compound & symmetry & case & method & remark & result \\
\hline
cubic Rh$_{7}$Zn & Fm$\bar{3}$m & - & ML-r2SCAN & - & bulk modulus 258 GPa \\
orthorhombic TbScS$_{3}$ & Pnma & - & ML-r²SCAN+rVV10 & - & shear modulus 40.7 GPa \\
CaTiPt2Zn & I-4m2 & - & ML-r2SCAN & - & plasma frequency 3.27 eV \\
NaPt3Si2 & Imm2 & neutral Pt vacancy, Pt-rich & ML-r2SCAN & - & formation energy 1.64 eV \\
amorphous S-Te-Sb-Ge (27 at.% Te, 18 at.% Sb and 5 at.% Ge, balance S) & - & - & ML-r²SCAN+D3 & a learned potential made the glass & predicted gap without tail states 1.23 eV \\
β-(Al$_{x}$Ga$_{1-x}$)$_{2}$O$_{3}$ (x = 0.375)/β-Al$_{x}$In$_{1-x}$GaO$_{3}$ (x = 0.75) heterojunction grown on β-Al$_{0.5}$Ga$_{1.5}$O$_{3}$(010) & - & - & an ML model of a dielectric-dependent hybrid + spin-orbit coupling & this method failed a lab check & hole barrier from the first layer into the second -0.01 eV \\
amorphous Te-Si-Se-Ge (11 at.% Si, 10 at.% Se and 6 at.% Ge, balance Te) & - & - & an ML model of a learned potential & - & density 5.01 g/cm³ \\
orthorhombic Mg$_{3}$Ti$_{2}$O$_{7}$ & Cmc2$_{1}$ & - & ML-r2SCAN & - & mean electron effective mass 2.59 electron masses \\
rhombohedral oxyfluoride-structured YOF (0001) covered by Bi (0001) & - & - & ML-r²SCAN+rVV10 & this method failed a lab check & work of separation 0.24 J/m² \\
BaCa2Pd & I4/m & neutral Pd vacancy, Pd-rich & ML-r2SCAN & - & formation energy 1.71 eV \\
BaAc4NiS4 & Cmcm & - & ML-HSE06 & - & predicted band gap 0.00 eV \\
triclinic Zr$_{4}$Ni$_{5}$ & P$\bar{1}$ & - & ML-r2SCAN & - & formation energy -0.39 eV per atom \\